Surrogate-model predictions

orthorhombic CoGe2(110) covered by trigonal Ta2C(0001)
functional: ML-estimated r²SCAN+rVV10
work of separation: 4.83 J/m²